Ga4TiO8 [C2/m], copper replacing titanium, in the growth limit that most favours this defect
functional: ML-r2SCAN with HSE06 band edges
remark: further charges may be stable
formation energy with the Fermi level at midgap: 1.65 eV

Sc5NbTe2(001) surface [I4/mmm]
functional: ML-r2SCAN+rVV10
specific surface energy: 0.72 J m-2

K0.5Na0.5Nb0.5Sb0.5O3/PbTiO3 on LaAlO3(001)
functional: an ML model of a dielectric-dependent hybrid with spin–orbit coupling
remark: this method failed a lab check
conduction band offset (PbTiO3 relative to K0.5Na0.5Nb0.5Sb0.5O3): -0.99 eV

BiScO3/SrSnO3 interface grown on LaScO3(001)
functional: an ML model of a dielectric-dependent hybrid with spin–orbit coupling
remark: this method failed a lab check
conduction band offset (SrSnO3 relative to BiScO3): -0.55 eV

Ga2SiTe5 [C2/m]
functional: ML-r2SCAN and r2SCAN+rVV10
high-frequency dielectric constant: 9.3

monolayer SnSe on Mo(111)
functional: ML-r2SCAN+rVV10 with HSE06 band edges
remark: this method failed a lab check
Schottky barrier to the conduction band: 0.62 eV

LuPa2O6(107) surface [Immm]
functional: ML-DFT (r2SCAN)
work function: 2.58 eV

cadmium selenide(11-20) surface [P63mc], from the bulk band edges
functional: ML-r2SCAN+rVV10
IP: 5.99 eV

Mo3Ge–BP(001) interface
functional: ML-r2SCAN with HSE06 band edges
remark: this method failed a lab check
Schottky barrier to the conduction band: 1.18 eV

Ta2NiTe6 (2L)
functional: ML-r2SCAN+rVV10
remark: this method failed a lab check
energy per unit area required to separate the layers: 0.350 J m-2

Sr2CuH4Pt3Cl22 [Pm]
functional: ML-HSEsol
remark: without LO-TO splitting
highest phonon wavenumber at q = 0 (without LO–TO splitting): 2229 cm^-1

BeAl10O16 [R3m], lithium replacing beryllium
functional: ML-hybrid DFT (HSE06)
remark: further charges may be stable
transition level ε(0/1-) measured from the VBM: 0.79 eV